Estimated by a model fitted to DFT

Q: What does ML-estimated HSE give for a silver atom occupying a hafnium lattice site paired with an iodine atom occupying an oxygen lattice site in hafnium(IV) oxide (Pca21, No. 29)?
A: The E_bind (isolated defects minus complex) for (Ag_Hf-I_O)^2+ formed from Ag_Hf^1- + I_O^3+ is 2.86 eV.